Estimates for ideal, clean interfaces

Task: estimate the surrogate r²SCAN+rVV10 result for a film of Mg(0001) on Ta-terminated TaN(0001) (tungsten carbide structure) (remark: this method has passed no lab check, and failed one on pairs that react).
Answer: reversible work per unit area to separate the interface into two free surfaces 2.94 J/m2

Q: What does surrogate r²SCAN+rVV10 give for the RbO(011)/Cs2O(0001) interface?
A: The work per unit area to separate the interface into two free surfaces is 0.14 J/m2.

Task: estimate the surrogate r²SCAN+rVV10 result for the NbPd3(112)/Sc2C(0001) interface.
Answer: work per unit area to separate the interface into two free surfaces 3.52 J/m2

Q: What does surrogate r²SCAN+rVV10 give for the HoTl(100)/CoSn2(110) interface?
A: The work per unit area to separate the interface into two free surfaces is 2.82 J/m2.

Task: estimate the surrogate r²SCAN+rVV10 result for a film of Pt(001) on MoB(110) (α-MoB structure) (remark: this method has passed no lab check, and failed one on pairs that react).
Answer: reversible work per unit area to separate the interface into two free surfaces 4.54 J/m2

Q: What does surrogate r²SCAN+rVV10 give for Fm-3m LiCl(100) on Pnnm InS(100)?
A: The work per unit area to separate the interface into two free surfaces is 0.18 J/m2.

Q: What does surrogate r²SCAN+rVV10 give for P6/mmm YSi2(10-11) on P-6m2 MoP(10-11)?
A: The work per unit area to separate the interface into two free surfaces is 2.56 J/m2.

Q: What does surrogate r²SCAN+rVV10 give for Cmc21 WP2(010) on Fm-3m Cu(110)?
A: The work per unit area to separate the interface into two free surfaces is 2.23 J/m2.

Task: estimate the surrogate r²SCAN+rVV10 result for Pm-3m YMg(100) on Fm-3m BaSe(100) (remark: this method failed a lab check: work of separation).
Answer: work per unit area to separate the interface into two free surfaces 0.78 J/m2

Q: What does surrogate r²SCAN+rVV10 give for Fm-3m Ca(111) on P4132 Mo3Al2C(110)?
A: The work per unit area to separate the interface into two free surfaces is 2.34 J/m2.

Q: What does surrogate r²SCAN+rVV10 give for the MnAs(10-10)/NbSe3(10-1) interface?
A: The work per unit area to separate the interface into two free surfaces is 0.45 J/m2.

Task: estimate the surrogate r²SCAN+rVV10 result for the FeNi3(100)/δ-NbN(100) interface.
Answer: work per unit area to separate the interface into two free surfaces 3 J/m2

Task: estimate the surrogate r²SCAN+rVV10 result for a film of Pt(111) on ZrSiO4(100) (zircon structure) (remark: this method failed a lab check: a work of adhesion's change between two substrates).
Answer: reversible work per unit area to separate the interface into two free surfaces 0.99 J/m2

Q: What does surrogate r²SCAN+rVV10 give for P21/m Ir4Si5(001) on C2/m SrBi2O4(100) (remark: this method failed a lab check: work of separation)?
A: The work per unit area to separate the interface into two free surfaces is 0.96 J/m2.

Q: What does surrogate r²SCAN+rVV10 give for Pm-3m MgPd(110) on Fm-3m Ir(110)?
A: The work per unit area to separate the interface into two free surfaces is 3.75 J/m2.

Q: What does surrogate r²SCAN+rVV10 give for the NiAl(111)/Lu2Sn2O7(110) interface (remark: this method failed a lab check: work of separation)?
A: The work per unit area to separate the interface into two free surfaces is 2.12 J/m2.

Q: What does surrogate r²SCAN+rVV10 give for P21/c MoO2(10-1) on Fm-3m Pd(100)?
A: The work per unit area to separate the interface into two free surfaces is 1.74 J/m2.

Task: estimate the surrogate r²SCAN+rVV10 result for the TiN(100)/IrAs3(100) interface (remark: this method failed a lab check: work of separation).
Answer: work per unit area to separate the interface into two free surfaces 1.07 J/m2

Task: estimate the surrogate r²SCAN+rVV10 result for the BiOF(001)/Y3TaO7(010) interface.
Answer: work per unit area to separate the interface into two free surfaces 0.97 J/m2

Q: What does surrogate r²SCAN+rVV10 give for the TmMg(100)/Zr5Ge3(10-10) interface?
A: The work per unit area to separate the interface into two free surfaces is 2.77 J/m2.

Task: estimate the surrogate r²SCAN+rVV10 result for C2/m Hf2Te(001) on Fm-3m TiC(100).
Answer: work per unit area to separate the interface into two free surfaces 1.39 J/m2

Task: estimate the surrogate r²SCAN+rVV10 result for the Hf(10-10)/TaSb2(001) interface.
Answer: work per unit area to separate the interface into two free surfaces 3.39 J/m2

Q: What does surrogate r²SCAN+rVV10 give for Pm-3n Nb3Pt(110) on C2/c LaNbO4(010) (remark: this method failed a lab check: work of separation)?
A: The work per unit area to separate the interface into two free surfaces is 1.86 J/m2.

Q: What does surrogate r²SCAN+rVV10 give for the SrHfO3(101)/LaAsTe(001) interface?
A: The work per unit area to separate the interface into two free surfaces is 1.41 J/m2.